Estimates from a network trained on simulations for known or invented materials (not calculations)

With ML-DFT (r2SCAN), we obtain for KYSi2O6 (C2/c) a conduction-band effective mass of 0.51 m0.
With ML-DFT (r2SCAN), we obtain for Au₂Cd₆TaZr (C2/c) a predicted bandgap energy of 0.00 eV.
Calculations on As₃Cd₂ScSe₈ (Fd3̄m) (T = 300 K) with ML-DFT (r2SCAN) yield an isotopically pure κph of 0.96 W/m-K.
Calculations on Ba₃N₆Re₂Sr (P3̄m1) with ML-DFT (r2SCAN) yield an ε∞ (r2SCAN) of 4.85.
With ML-DFT (r2SCAN), we obtain for B₃NiSc₂ (I4/m) a predicted bandgap energy of 0.00 eV.
With ML-r²SCAN+U and HSE06, we obtain for CrF₇MgSr (P2₁/c) an electronic part of the relative permittivity (εel) of 2.19.
Calculations on F replacing Se (FSe) in HgMgSe₂ (I4̄2d) (growth conditions most conducive to defect formation) with ML-r²SCAN with HSE06 band edges (remark: further charges may be stable) yield a formation energy (EF = Eg/2) of 1.12 eV.
Calculations on the MgZnO₂–1L WS₂ interface with ML-r²SCAN with hybrid band edges (remark: a learned potential made the glass; this method failed a lab check) yield a conduction band offset (CBO, barrier for electrons) of 1.30 eV.
With ML-r²SCAN with hybrid band edges, we obtain for amorphous Mg0.6Zr0.4O0.85N0.37 on InGaAs2 (remark: a learned potential made the glass; this method failed a lab check) a conduction band offset (CBO, barrier for electrons) of 2.10 eV.
Calculations on Y11Mg5Zn2Sn4Pt4 (P3m1) with ML-DFT (r2SCAN) yield a Drude plasma energy ħΩ_p of 1.78 eV.
Calculations on a Pd(111)/ZnF₂(110) (rutile structure) stack with ML-r²SCAN+rVV10 with HSE06 band edges yield a Schottky barrier to the conduction band of 1.90 eV.
Calculations on FrH₄O₅Ta (P1̄) with ML-DFT (r2SCAN) yield an effective mass (holes) of 12.3 m0.